Approximate values from a learned model for real and hypothetical materials (not simulated directly).

Within ML-r²SCAN, KTl(BH4)2 (space group R-3m) is found to have a hole eff. mass (ab plane) of 1.23 m_0.
La<sub>3</sub>GdCu<sub>2</sub>O<sub>8</sub> (space group P4mm) was studied in ML-r²SCAN, where its hole eff. mass (ab plane) equals 0.40 m_0.
Within ML-r²SCAN, Ta<sub>9</sub>O<sub>21</sub>(PO<sub>4</sub>) (space group I-4) is found to have a hole eff. mass (ab plane) of 5.9 m_0.
Within ML-r²SCAN, Li<sub>2</sub>BaNi(PO<sub>4</sub>)<sub>2</sub> (space group P-3) is found to have a hole eff. mass (ab plane) of 4.8 m_0.
NaBaLaBr<sub>6</sub> (space group P-31c) was studied in ML-r²SCAN+rVV10, where its hole eff. mass (ab plane) equals 9.6 m_0.
Within ML-r²SCAN+U, CoIn2O4 (space group I41/amd) is found to have a hole eff. mass (ab plane) of 4.3 m_0.
Within ML-r²SCAN+rVV10, YTeI (space group P-3m1) is found to have a hole eff. mass (ab plane) of 0.93 m_0.
Within ML-r²SCAN+U, CoGaO<sub>4</sub>H<sub>2</sub> (space group P-3m1) is found to have a hole eff. mass (ab plane) of 4.2 m_0.
Ca<sub>3</sub>Hf<sub>2</sub>O<sub>7</sub> (space group I4/mmm) was studied in ML-r²SCAN, where its hole eff. mass (ab plane) equals 2.11 m_0.
CaPtO<sub>3</sub> (space group R-3) was studied in ML-r²SCAN, where its hole eff. mass (ab plane) equals 3.9 m_0.
MnSr<sub>2</sub>O<sub>4</sub> (space group I4<sub>1</sub>/amd) was studied in ML-r²SCAN+U, where its hole eff. mass (ab plane) equals 2.64 m_0.
SrPtO<sub>3</sub> (space group P6<sub>3</sub>22) was studied in ML-r²SCAN, where its hole eff. mass (ab plane) equals 8.4 m_0.